Estimates, from a fitted model

ML-estimated lattice constant a [Å]
cubic F12Na3V2Zn3 (Ia-3d, #230), 9.66
Ba3AuN (Pm-3m), 5.901
rhombohedral Cd0.12Mg0.88CO3 (R-3c, #167), 4.924
hexagonal As3Mo (P63/mmc, #194), 6.123
tetragonal Cs2CoBr1.15Cl2.85 (P4/mmm, #123), 5.906
tetragonal Mg0.94Ni0.06Se (P4/nmm, #129), 5.378
hexagonal Ca13Cl8Fe6N12 (P63/m, #176), 5.015
hexagonal EuHoNi (P63mc, #186), 7.79
cubic BHoPt3 (Pm-3m, #221), 4.058
hexagonal Ta0.06Ti2.94AlC2 (P63/mmc, #194), 3.056
Lu12Fe1.5Pb3.5 (I4/mmm), 9.31
Rb2LiBiF6 (Fm-3m), 7.60
cubic BaH3K (Pm-3m, #221), 4.829
hexagonal Bi3ClLa5 (P63/mcm, #193), 9.85
tetragonal Ge2SnY2 (P4/mbm, #127), 7.48
tetragonal Al4Ge2Nd2Ni (I4/mmm, #139), 4.246
cubic Fe13Te3 (Fd-3m, #227), 6.39
CuFe0.92Cr1.08O4 (Fd-3m), 7.81
tetragonal Ga9Ho26Ru8 (P4/mbm, #127), 11.44
tetragonal CeInS6Ta (P42/mnm, #136), 5.853
cubic H6PtRb2 (Fm-3m, #225), 8.95
cubic CoRu2Sn (Fm-3m, #225), 5.946
tetragonal Al4CoGe2Y2 (I4/mmm, #139), 4.140
rhombohedral Sn0.76In0.24Bi2Te4 (R-3m, #166), 4.332
cubic Mn2.94AgZn0.06N0.88 (Pm-3m, #221), 4.005
cubic Cd0.97Mn0.03Te (F-43m, #216), 6.65
rhombohedral Ca3Cl2H6O6Zn (R-3m, #166), 6.73
trigonal As2BaLi2MnO8 (P-3, #147), 5.432
cubic Au7Na6Sb16 (Fm-3m, #225), 6.77
hexagonal Nb0.5Pt0.5B2 (P6/mmm, #191), 3.253
CsSbMoO6 (Fd-3m), 11.37
cubic CCs (P-43n, #218), 8.61